Approximate values from a learned model for real and hypothetical materials (not calculations).

an ML model of the study of adsorption in HSE06 (starting from r2SCAN's structures) predicts that the (010) surface of Mn3CP (Cmcm) has a DFT-HSE06 adsorption energy of atomic nitrogen of -0.16 eV.
an ML model of the study of adsorption in HSE06+D4 (starting from r2SCAN's structures) gives the (0001) surface plane of rhombohedral Sr3Ge3Bi4Te12 (#148) a ΔE_F* (HSE06+D4) of 0.83 eV.
ML-r²SCAN gives the (0 0 1) surface plane of orthorhombic RbZr3Ge4 (#25) a CO adsorption energy using the regularized-restored SCAN (r²SCAN) functional of -0.62 eV.
ML-r²SCAN predicts that the (0 0 1) surface plane of orthorhombic La3Al2Sn2 (#71) has a CO adsorption energy using the regularized-restored SCAN (r²SCAN) functional of -1.29 eV.
an ML model of the study of adsorption in HSE06+D4 (starting from r2SCAN+rVV10's structures) predicts that the (1 1 0) surface plane of cubic Sc3InO6 (#206) has a ΔE_O* (HSE06+D4) of 2.53 eV.
ML-BEEF-vdW, on RPBE's structures gives the (0001) surface plane of hexagonal Np2Se (#194) an E_ads(H) from BEEF-vdW of -0.58 eV.
ML-r²SCAN gives the (112) surface of ZrCuP2 (P4/nmm) a carbon adsorption energy calculated with the r²SCAN functional of 3.16 eV.
an ML model of the study of adsorption in HSE06 (starting from r2SCAN's structures) predicts that the (100) surface of ScNb3Mo2N3 (C2/c) has a H2O adsorption energy (HSE06) of -0.88 eV.
ML-RPBE predicts that the (0 0 1) surface plane of tetragonal Ti2V (#139) has a RPBE Ead(OH) of -1.73 eV.
ML-RPBE gives the (0 0 1) surface plane of tetragonal Ni5SiB2 (#140) a ΔE_S (RPBE) of -1.57 eV.
ML-r²SCAN gives the (0 1 0) surface plane of orthorhombic NaTa7Si2N6 (#44) a nitrogen adsorption energy calculated with the r²SCAN functional of -0.42 eV.
ML-BEEF-vdW, on RPBE's structures predicts that the (01-15) surface of Ca2RhIr3 (R-3m) has a BEEF-vdW adsorption energy of CO of -2.64 eV.
ML-r²SCAN gives the (10-10) surface plane of trigonal MgSiAs2 (magnesium silicon arsenide) (#157) a chlorine adsorption energy calculated with the r²SCAN functional of -1.36 eV.
ML-RPBE predicts that the (1 1 3) surface plane of tetragonal MgCd2ZnTe4 (#115) has a ΔE_H (RPBE) of 1.49 eV.
ML-r²SCAN gives the (010) surface of Ta2Mo10W3N15 (Pmmn) an oxygen adsorption energy calculated with the r²SCAN functional of -0.81 eV.
an ML model of the study of adsorption in HSE06 (starting from r2SCAN's structures) predicts that the (10-11) surface plane of rhombohedral Mo3W3Au2 (#155) has a DFT-HSE06 adsorption energy of atomic fluorine of -1.48 eV.
an ML model of the study of adsorption in HSE06 (starting from r2SCAN's structures) predicts that the (0001) surface of Pd7Ni6 (R-3m) has an OH adsorption energy (HSE06) of 0.51 eV.
ML-RPBE predicts that the (3 0 1) surface plane of tetragonal Ni4Pd5 (#139) has a ΔE_H (RPBE) of -0.35 eV.
an ML model of the study of adsorption in HSE06 (starting from r2SCAN's structures) predicts that the (111) surface of Ga4SnAs3 (P-43m) has a DFT-HSE06 adsorption energy of atomic fluorine of -0.80 eV.
ML-RPBE predicts that the (1 0 0) surface plane of orthorhombic MgCo2B2 (#70) has a ΔE_O (RPBE) of -1.08 eV.
ML-RPBE gives the (10-10) surface plane of hexagonal Sc3SiC2 (#194) a ΔE_H (RPBE) of -0.60 eV.
ML-RPBE gives the (113) surface of La4Si2AgSn2Ru3 (P-4m2) a RPBE Ead(OH) of -1.37 eV.
ML-RPBE gives the (1 1 0) surface plane of cubic Tc3Ni (#221) a ΔE_N (RPBE) of -1.15 eV.
an ML model of the study of adsorption in HSE06 (starting from r2SCAN's structures) gives the (100) surface of Zr7TcN8 (Fm-3m) an OH adsorption energy (HSE06) of -1.25 eV.
ML-BEEF-vdW, on RPBE's structures gives the (0 0 1) surface plane of monoclinic RhCuGa2 (#4) an E_ads(H) from BEEF-vdW of 0.02 eV.
ML-RPBE predicts that the (0 1 1) surface plane of orthorhombic MnSbSiO8 (#20) has a ΔE_N (RPBE) of 1.83 eV.
ML-r²SCAN predicts that the (0001) surface plane of hexagonal ZrAl3Sn2 (#194) has a hydrogen adsorption energy calculated with the r²SCAN functional of 0.10 eV.
ML-BEEF-vdW, on RPBE's structures predicts that the (0 1 0) surface plane of orthorhombic Si11Sb8 (#38) has a BEEF-vdW adsorption energy of OOH of 3.23 eV.
ML-RPBE predicts that the (0001) surface plane of rhombohedral Ag2TiW3O12 (#166) has a ΔE_H (RPBE) of 0.03 eV.
ML-RPBE predicts that the (0 0 1) surface plane of tetragonal TaSi (#123) has a ΔE_H (RPBE) of -0.35 eV.
ML-RPBE predicts that the (01-12) surface plane of rhombohedral BiVO3 (#148) has a ΔE_Cl (RPBE) of -0.86 eV.
an ML model of the study of adsorption in HSE06+D4 (starting from r2SCAN's structures) gives the (111) surface of V2Fe3Ga (Cccm) a ΔE_O* (HSE06+D4) of -2.13 eV.